Compound; Theory; Remark; Rigid work of separation [J/m^2]
Ni3W/a-HfO2; ML-r2SCAN meta-GGA; a learned potential made the glass; 2.0
crystalline Ti3Mo/a-ZrO2, interfacial oxygen 7 nm⁻²; ML-r2SCAN meta-GGA; a learned potential made the glass; 3.5
crystalline Tc/a-HfO2, interfacial oxygen 7 nm⁻²; ML-r2SCAN meta-GGA; a learned potential made the glass; 2.2
Be3Ga/a-HfSiO4; ML-r2SCAN meta-GGA; a learned potential made the glass; 1.7
RuMg/a-Al2O3; ML-r2SCAN meta-GGA; a learned potential made the glass; 1.8
InPd/a-SiO2; ML-r2SCAN meta-GGA; a learned potential made the glass; 0.1
crystalline Mo3Zr/a-Al2O3; ML-r2SCAN meta-GGA; a learned potential made the glass; 3.0
CuRh on amorphous Al2O3; ML-r2SCAN meta-GGA; a learned potential made the glass; 1.3
crystalline Hf3RuC4/a-ZrO2, interfacial oxygen 2 nm⁻²; ML-r2SCAN meta-GGA; a learned potential made the glass; 4.3
crystalline Ta3HfN4/a-ZrO2, interfacial oxygen 2 nm⁻²; ML-r2SCAN meta-GGA; a learned potential made the glass; 3.4
W3Cu/a-HfO2; ML-r2SCAN meta-GGA; a learned potential made the glass; 2.4
AgTa on amorphous Al2O3; ML-r2SCAN meta-GGA; a learned potential made the glass; 0.8
Bi3Rh/a-HfO2, interfacial oxygen 2 nm⁻²; ML-r2SCAN meta-GGA; a learned potential made the glass; 1.2
Ta3Y/a-ZrO2; ML-r2SCAN meta-GGA; a learned potential made the glass; 3.8
crystalline W3ZrC4/a-ZrO2, interfacial oxygen 7 nm⁻²; ML-r2SCAN meta-GGA; a learned potential made the glass; 2.8
crystalline Zr3Ti/a-Al2O3; ML-r2SCAN meta-GGA; a learned potential made the glass; 4.1